{"compound": "Be₄CoGe", "space_group": "I4/mcm, no. 140", "method": "ML-GGA-PBEsol", "bulk modulus [GPa]": 136}
{"compound": "AlInMgS₄", "space_group": "Imma, no. 74", "method": "ML-r²SCAN", "bulk modulus [GPa]": 83}